Estimates, from a fitted model

In addition, the ML-estimated formation enthalpy of NpCu is -0.05 eV/at.. In addition, the ML-estimated formation enthalpy of Ge2U3 is -0.46 eV/at..